These calculated values have been blurred a little, so none is exact.

System: the Al_Hf–Sc_Hf complex in monoclinic hafnium dioxide (remark: the host may rearrange around Al_Hf–Sc_Hf(0)); functional: approximate hybrid DFT (HSE06); metastable (-/0) level's depth below the conduction band minimum: 3.75 eV.
The approximate HSE06 with spin–orbit coupling valence band offset ΔEv (positive if lower in the second layer) for the In0.3125Al0.6875As0.125P0.875/GaSb0.375P0.625 heterojunction, strained to GaAs (001) is -1.20 eV.
Method: approximate hybrid DFT (HSE06); property: pairing energy for Sr_Hf (q = +1) + Y_Hf (q = -1) -> (Sr_Hf-Y_Hf) (q = 0) (positive if bound); structure: the Sr_Hf–Y_Hf complex in polar orthorhombic hafnium dioxide (Pca21) (remark: the host may rearrange around Sr_Hf(+1)); value: about 0.8 eV.
[approximate DFT (r2SCAN)] The rigid work of separation for crystalline PtW on amorphous HfSiO4 with 4.5 O/nm² between them (remark: a learned potential made the glass) is 1.6 J/m^2.
If you need the segregation energy relative to bulk germanium for Cu_i at the Si0.5Ge0.5/Ge(001) heterointerface (0.78 × 10¹⁴ atoms per square centimeter) (remark: another sort of site lies lower; the alloy is an ordered stand-in), approximate DFT (r2SCAN) gives about -0.30 eV.
For the Vac_In–F_i complex in cubic indium sesquioxide (remark: v_In–F_i(-2) can rearrange into a lower defect; the host may rearrange around v_In–F_i(-2); v_In–F_i(-4) may not be converged; v_In–F_i can rearrange into a lower defect; at or just beyond a band edge in HSE06), the (4-/2-) level relative to the valence band maximum at the approximate hybrid DFT (HSE06) level of theory is 2.5 eV.
The value we adopt for the approximate hybrid DFT (HSE06) (-/0) level's depth below the conduction band minimum of the point defect N_O in ferroelectric orthorhombic hafnium dioxide is about 4.40 eV.
Result for substitutional O on the N site at the In0.25Ga0.75N/GaN(0001) interface (0.95 × 10¹⁴ atoms per square centimeter), approximate DFT (r2SCAN) level, energy of segregation to the interface from within GaN: -0.5 eV.
The approximate DFT (r2SCAN) GB segregation free energy for Bi in Pt at 600 K is about -0.65 eV.
The approximate HSE06 with spin–orbit coupling number for the conduction band offset ΔEc (positive if lower in the first layer) of the Hg0.375Zn0.375Cd0.25S0.125Se0.5625Te0.3125/CdSe heterojunction, strained to GaSb (001) is about 0.20 eV.
Approximate r²SCAN+rVV10 with HSE06 band edges | a WSTe/phosphorene heterobilayer (remark: this method failed a lab check: barrier for holes) | valence band offset ΔEv (positive if lower in the top layer) | about -1.18 eV
For the ideal work of separation (W_sep) of a RuO2 (100)/TlAgTe (001) junction (remark: this method failed a lab check: work of separation), approximate r²SCAN+rVV10 yields 0.74 J/m^2.
Estimated metastable (-/0) level relative to the valence band maximum for the Hf_In–Vac_Ga complex in indium gallium zinc oxide (P2/m, atomically ordered alloy) (remark: Hf_In–v_Ga can rearrange into a lower defect) (approximate DFT (r2SCAN)): about 0.16 eV.
The short answer is that the approximate DFT (r2SCAN) diffusivity activation energy EA for Sn migration by the vacancy mechanism in Co (P63/mmc, hcp, on Co's site, paired with a vacancy of Co) is 2.3 eV.
Our approximate hybrid DFT (HSE06) estimate of the pairing energy for Fermi energy at the conduction band edge (positive if bound) for the Al_Ga–Si_Ga complex in monoclinic gallia is 0.16 eV.
For the conduction band offset ΔEc (positive if lower in the bottom layer) for a BN/Cu2WS4 heterobilayer, the approximate r²SCAN+rVV10 with HSE06 band edges value is 2.7 eV.
